Estimates for ideal, clean interfaces

Cu2ZnGeS4 (110) [I-42m] deposited on Cu2O (110) [Pn-3m] was studied in surrogate r2SCAN+rVV10, where its interface separation energy equals 1.3 J m-2.

WN (10-10) [P-6m2] deposited on YPd3 (110) [Pm-3m] was studied in surrogate r2SCAN+rVV10, where its interface separation energy equals 2.1 J m-2.